# Properties predicted by machine learning for real and hypothetical materials (not first-principles results)

formula	symmetry	case	method	ionization potential (IP) [eV]
BaHfWO6	P-1	(1-10) surface, from the bulk band edges	ML-HSE06	7.83